Estimated by a model fitted to DFT

hexagonal TiSe(10-10) with a cubic LuS(100) overlayer / ML-r²SCAN+rVV10 / work per unit area to separate the interface into two free surfaces 0.81 J m⁻²
orthorhombic ScSi(010) with a tetragonal Ta4N5(100) overlayer / ML-r²SCAN+rVV10 / work per unit area to separate the interface into two free surfaces 2.5 J m⁻²
tetragonal ZnSnAs2(110) with a hexagonal MnSb(10-11) overlayer / ML-r²SCAN+rVV10 (remark: this method failed a lab check: work of separation) / work per unit area to separate the interface into two free surfaces 1.27 J m⁻²
orthorhombic InI(001) with an AlB2-type YbSi2(11-21) overlayer / ML-r²SCAN+rVV10 (remark: this method failed a lab check: work of separation) / work per unit area to separate the interface into two free surfaces 0.82 J m⁻²
orthorhombic ZnSiN2(010) with an orthorhombic Pd7Se4(100) overlayer / ML-r²SCAN+rVV10 (remark: this method failed a lab check: work of separation) / work per unit area to separate the interface into two free surfaces 1.67 J m⁻²
Fd-3m HfMo2(100) on Pca21 CoAsS(100) / ML-r²SCAN+rVV10 (remark: this method failed a lab check: work of separation) / work per unit area to separate the interface into two free surfaces 4.12 J m⁻²
trigonal MgAl2C2(0001) with a cubic VN(100) overlayer / ML-r²SCAN+rVV10 (remark: this method failed a lab check: work of separation) / work per unit area to separate the interface into two free surfaces 1.54 J m⁻²
fcc Ni(111) with a CsCl-type PrHg(110) overlayer / ML-r²SCAN+rVV10 / work per unit area to separate the interface into two free surfaces 3.08 J m⁻²
rhombohedral Ga2O3(0001) with a hexagonal Na3P(0001) overlayer / ML-r²SCAN+rVV10 / work per unit area to separate the interface into two free surfaces 2.37 J m⁻²
fcc Au(110) with a hexagonal Pt2B(0001) overlayer / ML-r²SCAN+rVV10 / work per unit area to separate the interface into two free surfaces 2.92 J m⁻²
orthorhombic PtSi(100) with a C15 NdMg2(100) overlayer / ML-r²SCAN+rVV10 / work per unit area to separate the interface into two free surfaces 3.14 J m⁻²
wurtz-stannite Cu2CdSiS4(110) with an α-MoGe2(001) overlayer / ML-r²SCAN+rVV10 (remark: this method failed a lab check: work of separation) / work per unit area to separate the interface into two free surfaces 1.28 J m⁻²